{"formula": "Sb(0001)–ML PtSe2 interface", "xc": "ML-r2SCAN+rVV10", "unrelaxed work of separation W_sep [J/m2]": 0.27}
{"formula": "monolayer PdS2 on Zn(10-10)", "xc": "ML-r2SCAN+rVV10", "unrelaxed work of separation W_sep [J/m2]": 0.44}
{"formula": "NbN(100)–ML antimonene interface", "xc": "ML-r2SCAN+rVV10", "unrelaxed work of separation W_sep [J/m2]": 1.39}
{"formula": "Ag(111)–ML MoTe2 interface", "xc": "ML-r2SCAN+rVV10", "unrelaxed work of separation W_sep [J/m2]": 0.78}